# Output of a DFT surrogate for known or invented materials (not calculations)

| formula | method | remark | formation energy [eV/atom] |
|---|---|---|---|
| amorphous Ga69La31 oxynitride with 12% N | ML-DFT (r2SCAN) | a learned potential made the glass | -2.47 |
| amorphous Ge81Al19 oxide | ML-DFT (r2SCAN) | a learned potential made the glass | -2.27 |
| melt-quenched amorphous SiSbTeSe (atomic ratio Si:Sb:Te:Se = 13:23:17:47) | ML-r2SCAN+D3 | a learned potential made the glass | -0.21 |
| amorphous S60Al34Ta6 oxynitride with 38% N | ML-DFT (r2SCAN) | a learned potential made the glass | -1.86 |
| melt-quenched amorphous Si–Al–Ti–O (27.9 at.% Si, 4.4 at.% Al, 1.7 at.% Ti and 65.9 at.% O) | ML-DFT (r2SCAN) | a learned potential made the glass | -2.94 |
| melt-quenched amorphous Si–Ti–Y–O (17.3 at.% Si, 13.2 at.% Ti, 3.4 at.% Y and 66.1 at.% O) | ML-DFT (r2SCAN) | a learned potential made the glass | -3.04 |
| melt-quenched amorphous AsSbTeSeS (atomic ratio As:Sb:Te:Se:S = 36:33:5:8:18) | ML-r2SCAN+D3 | a learned potential made the glass | 0.00 |
| melt-quenched amorphous GeAsS (atomic ratio Ge:As:S = 18:35:47) | ML-r2SCAN+D3 | a learned potential made the glass | -0.11 |